Estimates for ideal, clean interfaces

## Cu3Sn(100) deposited on MgPdF6(01-12)
ML-predicted r2SCAN+rVV10 results
remark: this method failed a lab check: work of separation
work of separation: 2.08 J/m²

## Pb(100) deposited on ZnAs(100)
ML-predicted r2SCAN+rVV10 results
remark: this method failed a lab check: work of separation
work of separation: 0.64 J/m²

## Immm V3B4(001) on Pa-3 RuSe2(100)
ML-predicted r2SCAN+rVV10 results
remark: this method failed a lab check: work of separation
work of separation: 2.86 J/m²

## I4/mmm In(110) on P63/mmc MoS2(0001)
ML-predicted r2SCAN+rVV10 results
remark: this method failed a lab check: work of separation
work of separation: 0.41 J/m²

## TmMg(100) deposited on cubic PbTiO3(100)
ML-predicted r2SCAN+rVV10 results
remark: this method failed a lab check: work of separation
work of separation: 3.02 J/m²

## In(101) deposited on TaP(001)
ML-predicted r2SCAN+rVV10 results
work of separation: 3.07 J/m²

## I41/amd MoB(001) on I-42m V3S(100)
ML-predicted r2SCAN+rVV10 results
work of separation: 3.75 J/m²

## PdCoO2(01-12) deposited on AgCu2PS4(010)
ML-predicted r2SCAN+rVV10 results
remark: this method failed a lab check: work of separation
work of separation: 0.91 J/m²

## P4/mmm MnPt(110) on I-42d CdSiAs2(110)
ML-predicted r2SCAN+rVV10 results
remark: this method failed a lab check: work of separation
work of separation: 2.05 J/m²

## Ti5Te4(100) deposited on YZn(100)
ML-predicted r2SCAN+rVV10 results
work of separation: 1.5 J/m²

## monoclinic MoO2(100) deposited on Au(111)
ML-predicted r2SCAN+rVV10 results
work of separation: 1.12 J/m²

## HfMo2(110) deposited on LaGaO3(001)
ML-predicted r2SCAN+rVV10 results
remark: this method failed a lab check: work of separation
work of separation: 3.2 J/m²

## CuZn(110) on a baddeleyite-structured HfO2(001) substrate
ML-predicted r2SCAN+rVV10 results
remark: this method failed a lab check: a work of adhesion's change between two substrates
work of separation: 0.93 J/m²

## Fm-3m Fe3Si(110) on Pm-3m YPd3(111)
ML-predicted r2SCAN+rVV10 results
work of separation: 3.12 J/m²

## Ti5Se4(100) deposited on PtTe2(0001)
ML-predicted r2SCAN+rVV10 results
work of separation: 0.44 J/m²

## KSmS2(10-11) deposited on BaAgSb(10-12)
ML-predicted r2SCAN+rVV10 results
work of separation: 0.57 J/m²